Predictions of a model fitted to DFT (not calculations).

At the ML-r2SCAN level, a (0 1 0)-oriented surface of AlCoTa₂O₈ (aluminum cobalt tantalum oxide) (space group Imm2) shows an ionization potential (IP) of 7.2 eV.
At the ML-r2SCAN+rVV10 level, a (112̄8)-oriented Be₂ReO(OH)C₂ surface (space group P3₂) shows an ionization potential (IP) of 4.9 eV.
According to ML-r2SCAN+rVV10, a (011̄8)-oriented C₂₀H₂₂N₂O₁₀ surface (space group R3̄m) has an ionization potential (IP) of 5.6 eV.
According to ML-r2SCAN, a (1 1 1̄)-oriented tin(II) orthophosphate surface (space group C2/c) has an ionization potential (IP) of 6.2 eV.
According to ML-r2SCAN+rVV10, a (1 0 1̄)-oriented neodymium dihydroxychloride surface (space group P2₁/m) (remark: 4f levels left out) has an ionization potential (IP) of 6.8 eV.
According to ML-r2SCAN+rVV10, a (0 1 2)-oriented surface of Zn₂BiSb₃ (zinc bismuth antimonide) (space group P2₁2₁2₁) has an ionization potential (IP) of 4.5 eV.
According to ML-r2SCAN, a (0 0 1)-oriented surface of Li₂CdHfF₈ (lithium cadmium hafnium fluoride) (space group I4̄) has an ionization potential (IP) of 9.1 eV.
According to ML-r2SCAN, a (0 1 0)-oriented RbAs₂S₃ surface (space group Cmcm) has an ionization potential (IP) of 4.7 eV.
At the ML-r2SCAN+U level, the (001) surface of CdNb2O6 (space group C2/m) shows an ionization potential (IP) of 6.9 eV.
At the ML-r2SCAN level, the (010) surface of Na3LiIrO4 (space group C2/c) shows an ionization potential (IP) of 3.1 eV.
According to ML-r2SCAN, a (0 1 0)-oriented surface of Rb₂YF₅ (rubidium yttrium fluoride) (space group Cmcm) has an ionization potential (IP) of 7.0 eV.
According to ML-r2SCAN+U, a (112̄0)-oriented surface of Sr₃InCrO₆ (strontium indium chromium oxide) (space group R3̄c) has an ionization potential (IP) of 3.0 eV.